Machine-learning estimates, not calculations

TiN(001) on Bi2O3(010) (bismite structure) by estimated r2SCAN+rVV10 (remark: this method failed a lab check: a work of adhesion's change between two substrates) => W_sep 0.8 J m⁻²
Ti-terminated Ti2SC(0001) covered by CuAu(101) by estimated r2SCAN+rVV10 (remark: this method has passed no lab check, and failed one on pairs that react) => W_sep 3.9 J m⁻²
Pm-3m Ca3BiN(100)/Pnma Sr2Si(100) interface by estimated r2SCAN+rVV10 => W_sep 1.4 J m⁻²
R-3m CuAlO2(01-12)/I-42d CdGeAs2(100) interface by estimated r2SCAN+rVV10 => W_sep 0.7 J m⁻²
Pm-3m ErMg(110)/Pm-3m Ni3Si(100) interface by estimated r2SCAN+rVV10 => W_sep 3.9 J m⁻²
P21/c MoO2(010)/P4/nmm InBi(102) interface by estimated r2SCAN+rVV10 => W_sep 0.6 J m⁻²
Cmcm BaZnOS(001)/Pnma BiCuS2(001) interface by estimated r2SCAN+rVV10 => W_sep 0.7 J m⁻²
Pm-3n W(110)/Fd-3m Lu2Ti2O7(110) interface by estimated r2SCAN+rVV10 (remark: this method failed a lab check: work of separation) => W_sep 2 J m⁻²